Neural-network predictions for materials that may not exist (not simulated directly):

crystal & symmetry & theory & ωp,min [eV] \\
\hline
La3Ga11 & Immm & ML-r2SCAN & 3.41 \\
Mg6PdTe2 & P2_1/m & ML-r²SCAN+rVV10 & 2.02 \\